Surrogate-model predictions

estimated HSE06 run on Hf0.5Zr0.5O2 in hafnia's polar orthorhombic form, with Hf and Zr in alternate (001) planes, Na-on-Hf substitution as a nearest neighbour of W at a site normally held by Hf finished: pair binding energy for a Fermi level at the conduction band's bottom = -1.34 eV